Estimates, from a fitted model

# ML-estimated ε_0; ML-estimated Youngs modulus [gigapascals]; ML-estimated heat of formation [eV per atom]; ML-estimated temperature of fusion [kelvins]
K1.8Rb0.2Te: 6.0 17.7 -1.2 1095
monoclinic KTl3CdO6 (C2/c, no. 15): 14.2 79 -1.0 1197
Ca0.94Ba0.06Co0.92Al0.16Si1.92O6: 8.4 160 -2.9 1653
PbSn0.48Ti0.52O3: 799 131 -2.1 1508
Mg2ZnP2: 17.1 99 -0.69 1564
CaCo0.92Al0.136Fe0.024Si1.92O6: 8.4 162 -2.9 1653
H6Ir2O7Pd: 7.6 84 -0.9 871
CaSO3: 8.3 73 -2.4 1172
Sr1.98Ca0.02ZnGe2O7: 9.0 98 -2.5 1740
Ba2CeTaO6: 32.9 149 -3.5 2593
Nd3NO3: 31.8 154 -3.1 2134
Ti0.25Si0.25Hf0.25Sn0.225Ir0.025O2: 18.0 226 -3.0 1840
monoclinic Ag2W(I2O7)2 (C2/c, no. 15): 12.6 43.7 -0.62 725
NdTiSbO6: 20.5 173 -2.9 1936
Ba2ZnTeO6: 16.4 149 -2.4 1838
Ca4EuFe3O10: 20.2 145 -2.7 1830